{"formula": "Rb3CaB2FeO8", "sg": "P-4", "xc": "ML-HSE06", "formation energy [eV per atom]": -2.0}
{"formula": "LiTiW₃Si₈N₁₆", "sg": "R3m", "xc": "ML-r2SCAN", "formation energy [eV per atom]": -1.2}